- RhZrAs2 in #129: ML-DFT-r2SCAN real dielectric function ε_1(633 nm) -5
- Rh6Ni18Zn7La2 in #81: ML-DFT-r2SCAN real dielectric function ε_1(633 nm) -7
- RuAg2Al9Y3Gd in #38: ML-DFT-r2SCAN real dielectric function ε_1(633 nm) 1
- TiAgAuIn in I-4m2: ML-DFT-r2SCAN real dielectric function ε_1(633 nm) 5
- La4SmSb5 in #71: ML-r2SCAN+rVV10 real dielectric function ε_1(633 nm) 9
- Sb7Rh in #225: ML-DFT-r2SCAN real dielectric function ε_1(633 nm) -24
- Cu4Au4Ge in I4/mmm: ML-DFT-r2SCAN real dielectric function ε_1(633 nm) -15
- Ni7YbLa2AsN2 in #123: ML-DFT-r2SCAN real dielectric function ε_1(633 nm) 1
- BaCu2Sn2 in P4/nmm: ML-DFT-r2SCAN real dielectric function ε_1(633 nm) -5
- Pd3SnFeGa3Mn in #35: ML-DFT-r2SCAN real dielectric function ε_1(633 nm) -3
- MnTaHf in #59: ML-DFT-r2SCAN real dielectric function ε_1(633 nm) 2
- Cr2Co3Si in P63/mmc: ML-DFT-r2SCAN real dielectric function ε_1(633 nm) 2
- MgRh2NbOs in P4/mmm: ML-DFT-r2SCAN real dielectric function ε_1(633 nm) 12
- Ge2Rh3Zn in P4/mmm: ML-DFT-r2SCAN real dielectric function ε_1(633 nm) 2
- Rh12Cr2NbMn3 in #1: ML-DFT-r2SCAN real dielectric function ε_1(633 nm) -12
- V3Sc2Si4 in #92: ML-DFT-r2SCAN real dielectric function ε_1(633 nm) 4
- CaSb2 in Pnma: ML-r2SCAN+rVV10 real dielectric function ε_1(633 nm) 9
- PtRhMg in #63: ML-DFT-r2SCAN real dielectric function ε_1(633 nm) -13
- V5TaGe2 in P-4m2: ML-DFT-r2SCAN real dielectric function ε_1(633 nm) 1
- La6AsP2Se3 in #12: ML-r2SCAN+rVV10 real dielectric function ε_1(633 nm) 5
- Y3As2P2N4 in #139: ML-DFT-r2SCAN real dielectric function ε_1(633 nm) 8
- Pd4Sr2Ge3Sb in #115: ML-DFT-r2SCAN real dielectric function ε_1(633 nm) -11
- Pt2Nb3Ba in #26: ML-DFT-r2SCAN real dielectric function ε_1(633 nm) 1
- Ga3Co2Eu in #63: ML-DFT-r2SCAN real dielectric function ε_1(633 nm) 1
- PdAg6CuNb8 in #99: ML-DFT-r2SCAN real dielectric function ε_1(633 nm) -7
- Zn3Pt4Ni2 in #64: ML-DFT-r2SCAN real dielectric function ε_1(633 nm) -8
- IrSc in #221: ML-DFT-r2SCAN real dielectric function ε_1(633 nm) -10
- La2ScSi6Ni6 in R3m: ML-DFT-r2SCAN real dielectric function ε_1(633 nm) 4
- La3TaRu4 in Pmmm: ML-DFT-r2SCAN real dielectric function ε_1(633 nm) 2
- Sc3CaPt8 in R3m: ML-DFT-r2SCAN real dielectric function ε_1(633 nm) 1
- Nb8TeSi2Sb4 in I-42m: ML-DFT-r2SCAN real dielectric function ε_1(633 nm) 4
- Mn6CoTi2 in #21: ML-DFT-r2SCAN real dielectric function ε_1(633 nm) 2